ML-r²SCAN gives the neutral oxygen vacancy in WZnAcNaO₆ [P2₁, #4] (O-rich growth conditions) an E_form of 5.5 eV.

ML-r2SCAN+rVV10 gives the neutral sulfur vacancy in Na₂KBS₃ [Pmmn, #59] (S-rich growth conditions) an E_form of 3.9 eV.

ML-r2SCAN+rVV10 predicts that the neutral indium vacancy in InBa₂Te [R3̄m, #166] (In-rich growth conditions) has an E_form of 0.9 eV.

ML-r2SCAN+rVV10 gives the neutral selenium vacancy in FeSe (iron selenide) [P4/nmm, #129] (Se-rich growth conditions) an E_form of 3.4 eV.

ML-r²SCAN predicts that the neutral oxygen vacancy in double perovskite Ca₂NaIO₆ (O-rich growth conditions) has an E_form of 2.6 eV.

ML-r²SCAN predicts that the neutral oxygen vacancy in YTl₃Si₂O₇ [P6₃/mmc, #194] (O-rich growth conditions) has an E_form of 5.5 eV.

ML-r²SCAN predicts that the neutral aluminum vacancy in AlMo₃C [Cmcm, #63] (Al-rich growth conditions) has an E_form of 2.4 eV.

ML-r²SCAN predicts that the neutral zirconium vacancy in Ga₁₂PdZr₄ [Im3̄m, #229] (Zr-rich growth conditions) has an E_form of 1.9 eV.

ML-r²SCAN predicts that the neutral nitrogen vacancy in BiGd₂N [P4/nmm, #129] (N-rich growth conditions) has an E_form of 3.7 eV.

ML-r²SCAN predicts that the neutral europium vacancy in Eu₃Se₂S [P4/nmm, #129] (Eu-rich growth conditions) has an E_form of 2.9 eV.

ML-r2SCAN+rVV10 predicts that the neutral aluminum vacancy in AlCsSe₂ [I4̄2d, #122] (Al-rich growth conditions) has an E_form of 5.1 eV.

ML-r²SCAN predicts that a neutral O vacancy in HfTiO4 [P-421m] (O-rich) has an E_form of 6.0 eV.

ML-r²SCAN predicts that the neutral oxygen vacancy in Ta₈Al₈Nd₃La₁₃O₄₈ [F4̄3m, #216] (O-rich growth conditions) has an E_form of 6.0 eV.

ML-r²SCAN gives the neutral oxygen vacancy in TcAc₂O₅ [I4/m, #87] (O-rich growth conditions) an E_form of 4.1 eV.

ML-r2SCAN+rVV10 gives the neutral carbon vacancy in C₇H₈O₂Os [P2₁/c, #14] (C-rich growth conditions) an E_form of 0.3 eV.

ML-r²SCAN predicts that the neutral sulfur vacancy in La₂S₂Te [I4/mmm, #139] (S-rich growth conditions) has an E_form of 4.4 eV.